compound, space group, functional, bulk resistivity × electron mean free path [×10⁻¹⁶ Ω m²]
Ca₄Dy₂Ir₃RhSn₄, Pmm2, ML-r²SCAN, 23